Estimated by a model fitted to DFT

crystal  symmetry  case  functional  remark  result
rhombohedral LaAlO3  -  Na at an interstitial site next to the K_i defect  ML-HSE06  -  fixed-charge binding energy (q = +2) -0.03 eV
4H-SiC  P63mc  complex of a tin atom occupying a carbon site and a C_i interstitial  estimated HSE06  shallow levels aren't counted  +1/0 thermodynamic level (from VBM) 1.75 eV
wurtzite BeO  P63mc  1NN complex of P on the O sublattice with Mg occupying one Be site  ML-predicted HSE06  shallow levels aren't counted  ε(+1/0) above the valence band maximum 3.18 eV
zinc-blende GaSb  -  Zr occupying one Ga site in the first coordination shell of one H atom in an interstitial position  surrogate HSE06  shallow levels aren't counted  transition level for +2/0 relative to the VBM 0.1 eV
monoclinic HfO2  -  P occupying one Hf site adjacent to one Co atom in an interstitial position  ML-estimated HSE06  shallow levels aren't counted  ε(+3/+2) − E_V 2.43 eV
bixbyite In2O3  -  substitutional Mo on the In site next to Mo at a site normally held by In  ML-predicted HSE06  shallow levels aren't counted  energy of the +4/+3 transition below the conduction band bottom 1.01 eV
monoclinic ZrO2  P21/c  complex of a W atom occupying a Zr site and Y on the Zr site  estimated HSE06  -  binding energy, neutral complex from neutral partners 3.36 eV
rutile TiO2  -  O-site vacancy neighboring the vanadium interstitial  ML-HSE06  -  binding energy (positive if they attract) (v_O(+2) + vanadium_i(+1) → v_O–vanadium_i(+3)) 0.44 eV
CoSi2  Fm-3m  Al_Si + V_Si complex, fluorite-type  ML-r2SCAN  -  migration energy 1.96 eV
GaP  -  Co atom at an interstitial site in charge state 0, zinc-blende  surrogate r2SCAN  -  migration barrier 0.39 eV
wurtzite GaN  -  La at a site normally held by Ga as a nearest neighbour of W occupying one Ga site  surrogate HSE06  shallow levels aren't counted  +2/+1 transition level relative to the CBM (downward) 1.3 eV
α-quartz SiO2  P3221  single Si vacancy directly beside a single Sn atom replacing Si  ML-HSE06  shallow levels aren't counted  (-1/-2) level measured from the valence band maximum 4.95 eV
α-Al2O3  R-3c  Nb on the Al site beside Lu substituting for Al  ML-predicted HSE06  -  neutral complex dissociation energy 0.34 eV
BN  F-43m  Ca atom at an interstitial site in charge state +2, zinc-blende  estimated HSE06  -  activation energy for migration 2.04 eV
wurtzite ZnO  P63mc  nearest-neighbour configuration of Se occupying one O site and N substituting for O  ML-HSE06  -  charge-conserving binding energy for N_O(+3) + Se_O(0) → N_O–Se_O(+3) 0.65 eV
Ta  -  Ta-site I with an adjacent Ta vacancy, bcc  surrogate r2SCAN  -  migration energy 1.18 eV
zinc-blende InP  -  Mg occupying one In site with Co at an interstitial site as its nearest neighbour  ML-predicted HSE06  -  binding energy in the neutral charge state 1.87 eV
YF3  Pnma  Cd(i) with charge +2, orthorhombic  ML-predicted HSE06  -  long-range migration barrier 1.44 eV
tetragonal SrTiO3  -  As_i^+3  ML-r2SCAN  -  kinetic barrier to long-range diffusion 1.16 eV
β-Si3N4  -  nearest-neighbor pair of substitutional Li on the Si sublattice and substitutional Ge on the Si sublattice  ML-predicted HSE06  shallow levels aren't counted  location of ε(0/-1) above the valence band edge 0.89 eV
quartz-type GeO2  -  C-on-O substitution and interstitial Li side by side  ML-predicted HSE06  shallow levels aren't counted  E(+2/+1) − E_VBM 1.68 eV
zinc-blende GaAs  F-43m  Si on As's site next to interstitial O  estimated HSE06  -  binding energy of the complex formed via Si_As(-1) + O_i(0) → Si_As–O_i(-1) 0.37 eV
litharge-type SnO  -  interstitial Ti atom [+1]  ML-r2SCAN  -  long-range migration barrier 1.05 eV
cuprite Cu2O  -  complex of a C_i interstitial and interstitial H  ML-HSE06  -  binding energy at E_F = the conduction band's bottom 1.08 eV
HfSiO4  I41/amd  Pd(i)(+1), zircon-type  estimated HSE06  -  migration energy 0.46 eV
silicon  -  interstitial Cu paired with a vacancy on the Si sublattice at nearest-neighbour distance  ML-estimated HSE06  shallow levels aren't counted  energy of the +1/0 transition above the valence band top 0.23 eV
SiGe, ordered as zinc blende (the real alloy is random)  -  O atom at an interstitial site in charge state -2  ML-estimated r2SCAN  -  energy barrier for diffusion (excluding formation) 1.75 eV
β-Ga2O3  -  1NN complex of Mo on the Ga sublattice with substitutional Ti on the Ga site  ML-predicted HSE06  -  association energy for Mo_Ga(+2) + Ti_Ga(+1) → Mo_Ga–Ti_Ga(+3) -0.69 eV
rutile SnO2  -  Ca occupying one Sn site adjacent to Sr at a site normally held by Sn  ML-HSE06  shallow levels aren't counted  energy of the 0/-1 transition above the valence band top 1.35 eV
fluorite CaF2  -  N on the F sublattice with the Hf-on-Ca substitution as its nearest neighbour  ML-estimated HSE06  -  complex binding energy, Hf_Ca(0) + N_F(-2) → Hf_Ca–N_F(-2) 0.94 eV
C-type Sc2O3  -  nearest-neighbor pair of an iron atom at an interstitial site and niobium replacing a scandium atom  estimated HSE06  -  binding energy (positive if they attract) (Nb_Sc(+1) + Fe_i(0) → Nb_Sc–Fe_i(+1)) 0.6 eV
zinc-blende ZnSe  -  first-neighbour pair formed by S at a site normally held by Se and the Cu_i defect  surrogate HSE06  shallow levels aren't counted  thermodynamic charge transition level (+1/-1) from the valence band 2.29 eV